Surrogate-model predictions

HfO2 (Pca21), interstitial Ni next to interstitial O by ML-HSE06 (remark: shallow levels aren't counted) => acceptor ionization energy (−/0) 2.85 eV
ordered Hf0.5Zr0.5O2 (Pc), (Ge_Zr–Sr_Zr) defect complex, alloy with ordered site occupancy by surrogate HSE06 (remark: shallow levels aren't counted) => E_c − ε(2−/0) 4.08 eV
SiC (P6_3mc), interstitial magnesium diffusion, 4H, doubly positive by ML-predicted r²SCAN => migration barrier 2.39 eV
β-Si3N4 (P6_3/m), (As_Si–Sr_Si) defect complex by estimated HSE06 => pair binding energy (isolated defects minus complex) for neutral pair from neutral constituents 3.63 eV
2H-AlN, (P_N–Zn_Al) defect complex by surrogate HSE06 (remark: shallow levels aren't counted) => ε(2+/3+) − E_v 0.84 eV
baddeleyite (ZrO2), (O_Zr–Sc_Zr) defect complex by ML-predicted HSE06 => pair binding energy (isolated defects minus complex) for O_Zr²⁺ + Sc_Zr⁻ ⇌ (O_Zr-Sc_Zr)⁺ 0.74 eV
sapphire (Al2O3), (Cl_O–Cu_i) defect complex by ML-estimated HSE06 => pair binding energy (isolated defects minus complex) for Fermi level at the valence band maximum -0.77 eV
alpha-quartz SiO2, (C_O–Sc_Si) defect complex by ML-predicted HSE06 (remark: shallow levels aren't counted) => E_c − ε(3−/2−) 1.64 eV